Task: estimate the ML-r2SCAN+U, with HSE06's ε∞ result for Cu2Fe2O5 [Cm].
Answer: static permittivity 14.9

Q: What does ML-r2SCAN give for Ba4Tb7YO16 [Pnma]?
A: The static permittivity is 20.5.